These calculated values have been blurred a little, so none is exact

crystal  symmetry  system  method  remark  complex binding energy (> 0 is attractive) for neutral defects [eV]
wurtzite GaN  P6$_3$mc  $\mathrm{Cd_{Ga}}$-$\mathrm{v_{Ga}}$ associate  approximate hybrid DFT (HSE06)  Cd_Ga–v_Ga(0) can rearrange into a lower defect; the host may rearrange around Cd_Ga–v_Ga(0); Cd_Ga–v_Ga can rearrange into a lower defect  1.76